Properties predicted by machine learning for known or invented materials (not simulated directly).

Hg₇Co₂₁Fe₄GeAs₇ (space group Fmm2, orthorhombic) by ML-DFT (r2SCAN) → transverse elastic wave velocity v_t 1.99 km/s
Sn₂Ta₂K₂NO₁₀ (space group Pmmn, orthorhombic) by ML-r²SCAN+rVV10 → energy spacing of the two uppermost valence bands 0.008 eV
BiGa₂AgBa (space group Cm, monoclinic) by ML-DFT (r2SCAN) → minimum Drude plasma frequency over polarization directions 2.33 eV
ordered Cu₈SiSe₄.₅S₁.₅ (space group Pmn2₁, orthorhombic) by ML-r²SCAN shifted to the HSE06 gap → refractive index n (λ = 589 nm) 3.39
AlPtMnHf (space group F4̄3m, cubic) by ML-DFT (r2SCAN) → peak electromechanical coupling k² of the shear thickness mode 1.3 %
Rh₄Sc₂P₃ (space group P6̄2m, hexagonal) by ML-DFT (r2SCAN) → density of states at the Fermi level 0.457 per eV per atom
RbNaLi2Cl4 (space group R-3) by ML-r²SCAN+rVV10 shifted to the HSE06 gap → direct absorption coefficient at 589 nm 0.0 per μm
C9H12BrN3O4S (space group P-1) by ML-r²SCAN with spin–orbit coupling → r2SCAN+SOC band gap 2.94 eV